# ML estimates for known or invented materials

[ML-r2SCAN meta-GGA] Mn(WO3)2 (P21/c): zero-point energy = 69 meV atom⁻¹